Machine-learning estimates, not calculations

Calculations on substitutional strontium on the aluminum sublattice beside chlorine on the oxygen site in corundum (Al2O3) with estimated HSE06 (remark: shallow levels aren't counted) yield a transition level above valence band (+1/0) of 0.97 eV.
Calculations on the 0 state of interstitial Fe atoms in ZrO2 (tetragonal) with estimated HSE06 yield a migration enthalpy of 1.59 eV.
With ML-HSE06, we obtain for the O monovacancy paired with substitutional Zn on the Hf site at nearest-neighbour distance in HfZrO4 in Pc (an ordered alloy) a charge-conserving binding energy for Zn_Hf(-2) + v_O(+2) → Zn_Hf–v_O(0) of 1.75 eV.
With surrogate HSE06, we obtain for the 1NN complex of Y substituting for Ga with one Sc atom in place of a host Ga atom in wurtzite GaN a binding energy (positive if they attract) (Sc_Ga(0) + Y_Ga(0) → Sc_Ga–Y_Ga(0)) of 0 eV.